Surrogate-model predictions

Compound & Symmetry & System & Method & Result \\
\hline
cubic Sc2O3 & Ia-3 & Sr_Sc-N_i complex & estimated HSE06 & defect-pair binding energy for Sr_Sc(-1) + N_i(+1) → Sr_Sc–N_i(0) 0.66 eV \\
rutile SnO2 & P42/mnm & complex of an I_O substitution and a missing O atom & ML-predicted HSE06 & binding energy of the neutral pair 0.93 eV \\
α-Al2O3 & - & Ag on Al's site next to Li on Al's site & ML-estimated HSE06 & pair binding energy at total charge +2 0.55 eV \\
monoclinic HfO2 & P21/c & Li on Hf's site next to Si on Hf's site & ML-HSE06 & energy gain upon Li_Hf(-3) + Si_Hf(0) → Li_Hf–Si_Hf(-3) 1.01 eV \\
rhombohedral LaAlO3 & - & C on O's site next to Sn on La's site & surrogate HSE06 & fixed-charge binding energy (q = 0) 1.31 eV \\
Si-I & - & Mn at an interstitial site directly beside Se substituting for Si & estimated HSE06 & binding energy, neutral complex from neutral partners 1.05 eV \\
alpha-quartz GeO2 & P3121 & complex of phosphorus on the germanium site and interstitial cobalt & ML-estimated HSE06 & association energy for P_Ge(+1) + Co_i(-1) → P_Ge–Co_i(0) 1.65 eV \\
CuAu-type In$_{0.5}$Ga$_{0.5}$As & - & defect pair of a Na dopant on a Ga site and interstitial vanadium, long-range-ordered alloy & surrogate DFT-HSE06 & E$_{bind}$ for Na$_{\mathrm{Ga}}^{-1}$ + vanadium$_{\mathrm{i}}^{+2}$ → (Na$_{\mathrm{Ga}}$–vanadium$_{\mathrm{i}}$)$^{+1}$ (positive = bound) 1.92 eV \\